Values estimated by a neural network for real and hypothetical materials (not simulated directly):

formula; symmetry; theory; Abbe number (ν_d)
Rb2LiYCl6; Fm-3m; ML-r²SCAN+rVV10 shifted to the HSE06 gap; 43